Machine-learning estimates, not calculations

Q: What does ML-estimated r²SCAN give for Niᵢ migration in tetragonal SrTiO₃ (q=+3)?
A: The migration barrier is 1.96 eV.

Task: estimate the surrogate HSE result for yttrium at the hafnium position complexed with tungsten at the hafnium position in polar orthorhombic HfO₂ (Pca2₁, orthorhombic).
Answer: binding energy of the complex (Fermi level at the host's own trapped hole's level, energy released on pairing) 0.05 eV